# Output of a DFT surrogate for possibly hypothetical materials

formula; symmetry; theory; result
BaGeC; Immm; ML-r2SCAN, quasi-harmonic to first order; mean linear thermal expansion at 300 K by r2SCAN 13.5 10⁻⁶/K
sodium fluoride; Fm-3m; ML-r2SCAN+rVV10, quasi-harmonic to first order; mean linear thermal expansion at 300 K by r2SCAN 29.4 10⁻⁶/K
Ti6Zn2CN; Fm-3m; ML-r2SCAN, quasi-harmonic to first order; mean linear thermal expansion at 300 K by r2SCAN 6.8 10⁻⁶/K
Y7B6C6N; I4/mmm; ML-r2SCAN, quasi-harmonic to first order; mean linear thermal expansion at 300 K by r2SCAN 6.8 10⁻⁶/K
K2PtCuZr4Ge2; I4/mmm; ML-r2SCAN, quasi-harmonic to first order; mean linear thermal expansion at 300 K by r2SCAN 14.1 10⁻⁶/K
Ba2TiO4; Fmm2; ML-r2SCAN, quasi-harmonic to first order; mean linear thermal expansion at 300 K by r2SCAN 12.2 10⁻⁶/K
LiCu3S2; Ibam; ML-r2SCAN+rVV10, quasi-harmonic to first order; mean linear thermal expansion at 300 K by r2SCAN 15.8 10⁻⁶/K
NbRuIr2; P4/mmm; ML-DFT (r2SCAN); mean linear thermal expansion at 300 K 6.6 ppm/K
ZnSnS3; R3c; ML-DFT (r2SCAN); mean linear thermal expansion at 300 K 10.4 ppm/K
PrPuCo12Ni12B12; Cmc21; ML-r2SCAN, quasi-harmonic to first order; mean linear thermal expansion at 300 K by r2SCAN 9.1 10⁻⁶/K
Hg3MgS4; I-42m; ML-DFT (r2SCAN); mean linear thermal expansion at 300 K 4.6 ppm/K
Si3As2P; C2/m; ML-r2SCAN+rVV10, quasi-harmonic to first order; mean linear thermal expansion at 300 K by r2SCAN 6.0 10⁻⁶/K